Surrogate-model predictions

Crystal, Method, Remark, W_sep [J/m^2]
Ge₂ON₂(010) covered by HfSiS(001), estimated r2SCAN+rVV10, this method failed a lab check: work of separation, 0.47
silver molybdate (111) covered by nickel antimonide (0001), estimated r2SCAN+rVV10, this method failed a lab check: work of separation, 1.48
Nb₃Au(100) covered by LuRh₂(100), estimated r2SCAN+rVV10, -, 5.11
aluminum(001) deposited on Si-terminated cobalt monosilicide (111), estimated r2SCAN+rVV10, "this method has passed no lab check, and failed one on pairs that react", 3.08
Ni₃Sn₄(001) covered by scandium arsenide (100), estimated r2SCAN+rVV10, -, 1.34
disilicon dinitride oxide (100) covered by antimony telluride (0001), estimated r2SCAN+rVV10, -, 0.7
tetragonal zirconia(101) covered by lead(111), estimated r2SCAN+rVV10, this method failed a lab check: work of separation, 0.58
Ca₃BiN(100) covered by neodymium orthoborate (101), estimated r2SCAN+rVV10, -, 1.25
dicalcium germanide (001) covered by YMg(100), estimated r2SCAN+rVV10, this method failed a lab check: work of separation, 1.31
SrIn₂P₂(0001) covered by Ba₂ZnN₂(110), estimated r2SCAN+rVV10, -, 1.4
I4/mcm Co2B(101) on P-3m1 SrZn2P2(10-11), estimated r2SCAN+rVV10, this method failed a lab check: work of separation, 2.06
BaPd(111) covered by cubic tantalum nitride (100), estimated r2SCAN+rVV10, -, 1.32
potassium tetrachloropalladate(II) (001) covered by Nb₃Au(100), estimated r2SCAN+rVV10, this method failed a lab check: work of separation, 2.13
Na₃OCl(100) covered by LaGa₂(101̄2), estimated r2SCAN+rVV10, this method failed a lab check: work of separation, 1.68
thorium mononitride (100) covered by iron monoboride (210), estimated r2SCAN+rVV10, -, 2.45
thorium monotelluride (110) covered by Ir₄Si₅(001), estimated r2SCAN+rVV10, -, 2.3